Machine-learned estimates follow: all values approximate what the named method would give, and none is a calculation or measurement. Some random noise has been added.

The surrogate HSE06 result for the binding energy (positive if they attract) (between neutral defects) of a substitutional phosphorus impurity at the gallium site paired with an oxygen monovacancy in IGZO (P2/m, ordered alloy structure) is -0.4 eV.
For reference, the surrogate r2SCAN interfacial dopant segregation energy for the C_i defect placed at the a-Y2O3-on-SiGe(001) interface (remark: an idealized interface; a learned potential made the glass) is about -2.5 eV.
What does surrogate r2SCAN give for the segregation energy of Te at a site normally held by Si at the interface of Si(110) with an overlayer of HfOs (remark: an idealized interface)? about -1.46 eV.
Entry for the Sn(100)/TaN(10-10) (tungsten carbide type) interface after the addition of 10.5 N atoms per square nanometre (remark: not checked against measurements): surrogate r2SCAN work of separation (relaxed separated slabs minus the joined interface, per unit area, with the impurity on its preferred side) = 0.0 J/m^2.
The surrogate r2SCAN data give the segregation energy for a single Nb interstitial at the buried interface of a-Al2Hf2O7-covered Si(001) (remark: an idealized interface; a learned potential made the glass) as about 0.6 eV.
Note that the surrogate HSE06 Eb (isolated defects minus complex) for neutral defects for interstitial Al next to interstitial O in ceria (CeO2) (Fm-3m) is 2.6 eV.
For a system consisting of fluorite-structured CeO2(111) coated with In(101), with an amount of O equivalent to 3/4 ML at the boundary (remark: not checked against measurements), the surrogate r2SCAN relaxed interfacial work of separation is about 1.2 J/m^2.
Turning to the Mo–Ni complex (Mo(Ge)–Ni(i)) in diamond-cubic Ge, the surrogate HSE06 binding energy E_b (energy released on pairing) for neutral defects amounts to about 1.75 eV.
The entry for a single Ti interstitial in the interfacial region of TiSi (FeB type)/SiGe(110) (remark: an idealized interface) records the surrogate r2SCAN segregation energy (minimum dopant energy over interface sites minus its energy within the semiconductor) as -2.1 eV.
Within surrogate HSE06, the interstitial trapping energy for an interstitial Pd atom bound to the dopant-decorated vacancy NV in α-germanium (remark: all defects neutral) comes to 3.2 eV.
The value we adopt for the surrogate r2SCAN segregation energy (negative when the best interface site is more stable than a site inside the semiconductor) of a substitutional C atom at the interface between BaSi6 and Si(001) (remark: an idealized interface) is 0.5 eV.
According to surrogate r2SCAN+rVV10, the separation energy per unit area (after relaxation, impurity kept on the side that minimizes the energy) for a layer of Cd(0001) on a substrate of Al-terminated aluminium diboride-structured AlB2(0001) with H at 1/4 monolayer coverage sandwiched between them (remark: this method has passed no lab check, and failed one on pairs that react) equals 0.60 J/m^2.
Surrogate r2SCAN+rVV10 | the Ir(001)/Co2Si-structured Ni2Si(210) junction incorporating 3.2e14 atoms/cm² of F (remark: this method has passed no lab check, and failed one on pairs that react) | work of adhesion (energy per area to part the interface into relaxed surfaces, leaving the impurity where the energy is lower) | 2.9 J/m^2
Property: interface segregation energy (lowest-energy interface site minus semiconductor bulk site); system: As occupying one Si site placed at the Hf (hcp)-on-Si(110) interface (remark: an idealized interface); surrogate r2SCAN value: -1.3 eV.
Note that the surrogate r2SCAN segregation energy (final minus initial energy as the dopant leaves the semiconductor interior for the best interface site) for B at an interstitial site at the Si(110) face beneath a layer of Ir2Si (remark: an idealized interface) is -4.0 eV.
Density functional theory with surrogate r2SCAN+rVV10 puts the relaxed adhesion energy (work per area to split the interface, minimized over which surface keeps the impurity) for the interface between CuAu(101) and rock salt-structured NaF(001) containing N at 0.35 monolayer coverage (remark: this method failed a lab check: a work of adhesion's change between two substrates) at 0.3 J/m^2.
